Properties predicted by machine learning for materials that may not exist (not first-principles results):

compound & space group & theory & birefringence \\
\hline
BiAlTeO6 & P-31c & ML-DFT (r2SCAN) & 0.03 \\
Zn2Br5Cl & Pmma & ML-r2SCANh, of the electrons alone, at long wavelengths & 0.40 \\
Rb$_2$Al$_2$O(NdO$_3$)$_2$ & P-31c & ML-hybrid DFT (HSE06) & 0.01 \\
CdBiAsSe & R3m & ML-hybrid DFT (HSE06) & 0.41 \\
CsLiO & Fm-3m & ML-r2SCAN0, of the electrons alone, at long wavelengths & 0.02 \\
SnSiSe$_4$ & P-42c & ML-hybrid DFT (HSE06) & 0.04 \\
CsTaSe$_2$ & P6$_3$/mmc & ML-hybrid DFT (HSE06) & 0.96 \\
BaZrF6 & R-3m & ML-hybrid DFT (HSE06) & 0.03 \\